formula & space group & case & theory & E_f [eV] \\
\hline
GaGd3O6 & R-3 & V_Gd^×, Gd-rich conditions & ML-r2SCAN meta-GGA & 13.0 \\